Estimates, from a fitted model

Hint: Er6Ga7AgS20 has an ML-estimated total thermal conductivity of 1.48 W/(m K).
Hint: GeSb2Se3.6S0.4 has an ML-estimated total thermal conductivity of 0.74 W/(m K).